Values estimated by a neural network for materials that may not exist:

We ran ML-r²SCAN on MgIrAs (Cmce) and found that its σ$_{abs}$/V for a small spherical nanoparticle in water at λ = 400–700 nm is 15 μm²/μm³.

When W$_{2}$Co$_{21}$Si$_{6}$ (Fm$\bar{3}$m) is calculated with ML-r²SCAN, the σ$_{abs}$/V for a small spherical nanoparticle in water at λ = 400–700 nm is 11 μm²/μm³.